ML estimates for real and hypothetical materials (not simulated directly):

Calculations on apatite-type Sr₅As₃O₁₂Cl with ML-r2SCAN yield a CBM effective mass of 0.46 m_0.
Calculations on monoclinic Cs₁₂O₃Te₂ (P2₁/m, monoclinic) with ML-r2SCAN+rVV10 yield an estimated E_gap of 0.00 eV.
Calculations on monoclinic La₄P₂Te₃ (C2/m, monoclinic) with ML-r2SCAN+rVV10 yield a CBM effective mass of 0.54 m_0.
With ML-r2SCAN+rVV10, we obtain for orthorhombic SrMgZnSb₂ (Cmc2₁, orthorhombic) an estimated E_gap of 0.45 eV.
With ML-r2SCAN, we obtain for SiO₂/HfO₂ (amorphous, oxide dipole layer with Lu/Ga = 75/25) (remark: a learned potential made the glass; this method failed a lab check; the HfO2 is largely crystalline) a ΔVth of -0.171 V.
Calculations on triclinic Cs₃AcSm₂GeSe₉ (P1̄, triclinic) with ML-r2SCAN+rVV10 yield a CBM effective mass of 1.16 m_0.
With ML-r2SCAN, we obtain for trigonal Ni₂Sn₆Te₉Se (P3m1, trigonal) an electron-phonon resistivity at 300 K of 111 μΩ cm.
Calculations on cubic V₂Pt₃O₈ (P4₃32, cubic) with ML-r2SCAN yield an estimated E_gap of 0.76 eV.
With ML-r2SCAN, quasi-harmonic to first order, we obtain for rhombohedral Sc₄Ni₂Ir (R3̄m, rhombohedral) a r2SCAN-calculated average linear thermal expansivity at T = 300 K of 10.2 10⁻⁶/K.
Calculations on orthorhombic La₅Tl₂ (Pnma, orthorhombic) with ML-r2SCAN yield an estimated E_gap of 0.00 eV.
With ML-r2SCAN+rVV10 with HSE06 band edges, we obtain for a fcc Pt(111)/tetragonal KGa₃(112) stack (remark: this method failed a lab check) an Ec − EF at the interface of 0.42 eV.
Calculations on Fm-3m Pd(100) on Pnma CaSc2O4(100) with ML-r2SCAN+rVV10 with HSE06 band edges (remark: this method failed a lab check) yield an Ec − EF at the interface of 2.96 eV.